Surrogate-model predictions

P4/mbm Nb3Si2(110) on I-42d CuInS2(110) was studied in estimated r2SCAN+rVV10 (remark: this method failed a lab check: work of separation), where its work of separation equals 2.7 J/m².
Within estimated r2SCAN+rVV10, a film of SmSF(001) on AlNbO$_{4}$(20$\bar{1}$) is found to have a work of separation of 0.51 J/m².